{"formula": "ML ZrSe2 in contact with AuIn2(111)", "xc": "ML-r²SCAN+rVV10", "work of adhesion W_adh for rigid separation [J/m2]": 0.57}
{"formula": "monolayer PbI2 on Ca2N", "xc": "ML-r²SCAN+rVV10", "work of adhesion W_adh for rigid separation [J/m2]": 2.64}
{"formula": "monolayer MoSi2N4 on Re(10-10)", "xc": "ML-r²SCAN+rVV10", "work of adhesion W_adh for rigid separation [J/m2]": 0.53}
{"formula": "monolayer antimonene on Au(111)", "xc": "ML-r²SCAN+rVV10", "work of adhesion W_adh for rigid separation [J/m2]": 0.95}
{"formula": "ML GaTe in contact with Co(10-10)", "xc": "ML-r²SCAN+rVV10", "work of adhesion W_adh for rigid separation [J/m2]": 1.02}
{"formula": "ML ZrNCl in contact with HfTe2", "xc": "ML-r²SCAN+rVV10", "work of adhesion W_adh for rigid separation [J/m2]": 0.20}
{"formula": "ML SnSe2 in contact with TaS2", "xc": "ML-r²SCAN+rVV10", "work of adhesion W_adh for rigid separation [J/m2]": 0.25}
{"formula": "ML SnSe in contact with Nb2CS2", "xc": "ML-r²SCAN+rVV10", "work of adhesion W_adh for rigid separation [J/m2]": 0.43}
{"formula": "ML ZrSe2 in contact with Cu(110)", "xc": "ML-r²SCAN+rVV10", "work of adhesion W_adh for rigid separation [J/m2]": 1.13}
{"formula": "ML InSe in contact with Fe(100)", "xc": "ML-r²SCAN+rVV10", "work of adhesion W_adh for rigid separation [J/m2]": 3.26}
{"formula": "ML PtSe2 in contact with As(0001)", "xc": "ML-r²SCAN+rVV10", "work of adhesion W_adh for rigid separation [J/m2]": 0.29}
{"formula": "monolayer PdSe2 on ZrTe2", "xc": "ML-r²SCAN+rVV10", "work of adhesion W_adh for rigid separation [J/m2]": 0.26}